# Surrogate-model predictions for materials that may not exist

* amorphous 50ZrO2–25SiO2–25HfO2 (mol%): ML-r2SCAN+rVV10 (remark: a learned potential made the glass) average coordination number of the cations 5.8
* amorphous Mo58Hf28La14 oxide: ML-r2SCAN+rVV10 (remark: a learned potential made the glass) average coordination number of the cations 5.7
* amorphous 88.9HfO2–11.1B2O3 (mol%): ML-r2SCAN+rVV10 (remark: a learned potential made the glass) average coordination number of the cations 5.9
* amorphous 64In2O3–36P2O5 (mol%): ML-r2SCAN+rVV10 (remark: a learned potential made the glass) average coordination number of the cations 5.1
* amorphous Sn81Al19 oxide: ML-r2SCAN+rVV10 (remark: a learned potential made the glass) average coordination number of the cations 5.7
* amorphous 88SiO2–12GeO2 (mol%): ML-r2SCAN+rVV10 (remark: a learned potential made the glass) average coordination number of the cations 4.0
* amorphous 62.1SiO2–17.9CaO–14.7TiO2–5.3Al2O3 (mol%): ML-r2SCAN+rVV10 (remark: a learned potential made the glass) average coordination number of the cations 4.5
* amorphous Hf0.94Bi0.06O0.985N0.657: ML-r2SCAN+rVV10 (remark: a learned potential made the glass) average coordination number of the cations 6.0
* amorphous 65.3SiO2–17.9ZrO2–11.6CaO–5.3B2O3 (mol%): ML-r2SCAN+rVV10 (remark: a learned potential made the glass) average coordination number of the cations 4.4
* amorphous Ga67Zr33 oxide: ML-r2SCAN+rVV10 (remark: a learned potential made the glass) average coordination number of the cations 5.2
* amorphous Ti85Ba11Fe4 oxide: ML-r2SCAN+rVV10 (remark: a learned potential made the glass) average coordination number of the cations 6.0
* amorphous Al73La27 oxynitride with 16% N: ML-r2SCAN+rVV10 (remark: a learned potential made the glass) average coordination number of the cations 4.9
* amorphous Si70B30 oxynitride with 41% N: ML-r2SCAN+rVV10 (remark: a learned potential made the glass) average coordination number of the cations 3.7
* amorphous Sn50Ca50 oxide: ML-r2SCAN+rVV10 (remark: a learned potential made the glass) average coordination number of the cations 5.8
* amorphous Sn48In20Sb19Zn13 oxide: ML-r2SCAN+rVV10 (remark: a learned potential made the glass) average coordination number of the cations 5.6
* amorphous 39Al2O3–23.6P2O5–37.4TeO2 (mol%): ML-r2SCAN+rVV10 (remark: a learned potential made the glass) average coordination number of the cations 4.2
* amorphous 51TiO2–25HfO2–24SiO2 (mol%): ML-r2SCAN+rVV10 (remark: a learned potential made the glass) average coordination number of the cations 5.3
* amorphous 44.6MgO–14.3In2O3–22.9SnO2–18.3WO3 (mol%): ML-r2SCAN+rVV10 (remark: a learned potential made the glass) average coordination number of the cations 5.4
* amorphous 45.2PbO–35.7TeO2–10.7La2O3–8.3Al2O3 (mol%): ML-r2SCAN+rVV10 (remark: a learned potential made the glass) average coordination number of the cations 4.7
* amorphous 44.3HfO2–13.6Al2O3–22.7ZrO2–19.3SiO2 (mol%): ML-r2SCAN+rVV10 (remark: a learned potential made the glass) average coordination number of the cations 5.5
* amorphous Si83Bi9Zr8 oxide: ML-r2SCAN+rVV10 (remark: a learned potential made the glass) average coordination number of the cations 4.1
* amorphous 60Ta2O5–22Bi2O3–18Ga2O3 (mol%): ML-r2SCAN+rVV10 (remark: a learned potential made the glass) average coordination number of the cations 5.5
* amorphous 60.1ZrO2–19.6Al2O3–16.8La2O3–3.5Ga2O3 (mol%): ML-r2SCAN+rVV10 (remark: a learned potential made the glass) average coordination number of the cations 6.0
* amorphous 78.4SiO2–13.6B2O3–8CaO (mol%): ML-r2SCAN+rVV10 (remark: a learned potential made the glass) average coordination number of the cations 3.9